compound	space group	system	functional	result
As1 Bi1 S16 Sn4 Sr12	I4/m	neutral S monovacancy, under sulfur-rich conditions	ML-r2SCAN+rVV10	formation enthalpy 3.6 eV
Fe1 Nb2 Ni1	P4/mmm	-	ML-r2SCAN	estimated bandgap 0.0 eV
hexagonal BaAgSb(10-10)/tetragonal AgIn5Se8(001)	-	-	ML-r2SCAN+rVV10 with HSE06 band edges	valence band offset (film relative to the substrate) 1.7 eV
kesterite-type Cu2ZnSiTe4	-	neutral Te monovacancy, under tellurium-rich conditions	ML-r2SCAN+rVV10	formation enthalpy 2.6 eV
niobium oxynitride	P21/m	(1 2 1) facet, from the bulk band edges	ML-r2SCAN	VBM depth below vacuum 6.7 eV
In5 Ru1 Zr6	Cmmm	(0 1 0) facet	ML-r2SCAN	E_vac − E_F 4.0 eV
Fe7 O12 Ru1	R-3c	-	ML-r2SCAN+U	conduction-band effective mass 6 m0
Tl in Al at 800 K	-	-	ML-r2SCAN	GB segregation free energy -0.7 eV